monoclinic Sr2FeBi2O6 in C2/m
functional: ML-r²SCAN+U
distance to the next conduction band of its spin: 0.52 eV

rhombohedral InNi2RhF10 in R-3c
functional: ML-r²SCAN+U
distance to the next conduction band of its spin: 0.06 eV

monoclinic C12H8Cl2N4Cr in P21/c
functional: ML-r²SCAN+rVV10
distance to the next conduction band of its spin: 0.00 eV

monoclinic Ho2Ti3V5O18 in Pm
functional: ML-r²SCAN+U
distance to the next conduction band of its spin: 0.02 eV

K2CuBr2Cl2 in Cmce
functional: ML-r²SCAN+rVV10
distance to the next conduction band of its spin: 0.01 eV

Zn2Co2O5 in P2/c
functional: ML-r²SCAN+U
distance to the next conduction band of its spin: 0.03 eV

orthorhombic K2Rb6Pu2AgO11 in Immm
functional: ML-r2SCAN meta-GGA
distance to the next conduction band of its spin: 0.04 eV

monoclinic Rb2CrSnSbSe3 in Cm
functional: ML-r²SCAN+rVV10
distance to the next conduction band of its spin: 0.22 eV

monoclinic Na2ZnCo2O6 in C2/m
functional: ML-r2SCAN meta-GGA
distance to the next conduction band of its spin: 0.08 eV

monoclinic Y6Fe6Sn4O21 in Cm
functional: ML-r2SCAN meta-GGA
distance to the next conduction band of its spin: 0.17 eV

tetragonal RbBaPuSe4 in I4mm
functional: ML-r2SCAN meta-GGA
distance to the next conduction band of its spin: 0.00 eV

hexagonal Ba6CoN5 in P63/mcm
functional: ML-r2SCAN meta-GGA
distance to the next conduction band of its spin: 0.01 eV

rhombohedral Fe(H2TaO4)3 in R-3c
functional: ML-r²SCAN+U
distance to the next conduction band of its spin: 0.00 eV

monoclinic KLiPuO3 in P21/m
functional: ML-r2SCAN meta-GGA
distance to the next conduction band of its spin: 0.02 eV

orthorhombic BaMnGeS4 in Fdd2
functional: ML-r²SCAN+rVV10
distance to the next conduction band of its spin: 0.02 eV

MnSeO4 in C2/c
functional: ML-r²SCAN+U
distance to the next conduction band of its spin: 1.11 eV

orthorhombic LiMnSnO4 in Imma
functional: ML-r²SCAN+U
distance to the next conduction band of its spin: 0.71 eV

Fe3GeO6 in Cm
functional: ML-r²SCAN+U
distance to the next conduction band of its spin: 0.10 eV

triclinic Fr8RbNp3UTa3O20 in P-1
functional: ML-r2SCAN meta-GGA
distance to the next conduction band of its spin: 0.07 eV

tetragonal NpAsS4 in I41/acd
functional: ML-r2SCAN meta-GGA
distance to the next conduction band of its spin: 0.00 eV

tetragonal CsLiMnSe2 in I-4m2
functional: ML-r²SCAN+rVV10
distance to the next conduction band of its spin: 0.07 eV

orthorhombic Sr2MnPuSe5 in Cmc21
functional: ML-r²SCAN+rVV10
distance to the next conduction band of its spin: 0.00 eV

Tl3Ce2PuSe6 in C2/m
functional: ML-r²SCAN+rVV10
distance to the next conduction band of its spin: 0.02 eV

hexagonal DyMnO3 in P63cm
functional: ML-r²SCAN+U
distance to the next conduction band of its spin: 0.02 eV